* Re3Sb/a-HfO2 interface: ML-r²SCAN (remark: a learned potential made the glass; this method failed a lab check) effective work function 4.50 eV